# ML estimates for materials that may not exist (not simulated directly)

a Ti(0001)/fluorite-type PbF₂(111) stack was studied in ML-r2SCAN+rVV10 with HSE06 band edges, where its φBn equals 2.1 eV. Pb-doped Y₂O₃ glass (12 cation % Pb) was studied in ML-DFT (r2SCAN) (remark: a learned potential made the glass), where its static relative permittivity equals 19. hexagonal NaRh₆Sb₄ in #187 was studied in ML-DFT (r2SCAN), where its resistivity ρ at 300 K equals 43 μΩ-cm. orthorhombic Rb₄Ag₂TaVS₈ in #22 was studied in ML-hybrid DFT (HSE06), where its enthalpy of formation equals -1.1 eV atom⁻¹. Within ML-DFT (r2SCAN), the (0 0 1) facet of tetragonal Zr₂TiNbC₂N₂ in #99 is found to have an adsorption energy E_ads of F at the r2SCAN level of -1.7 eV. Within ML-DFT (r2SCAN), trigonal Ca₅Cu₄S₇ in #164 is found to have an average LTC at room temperature excluding isotope scattering, from r2SCAN Boltzmann transport calculations of 2.4 W/(m K). Within ML-RPBE, the (0 0 1) facet of tetragonal ScZrSb in #139 is found to have a S adsorption energy (RPBE) of -1.6 eV. TaP5O15 in P21/m was studied in ML-r2SCAN+rVV10, where its enthalpy of formation equals -2.4 eV atom⁻¹.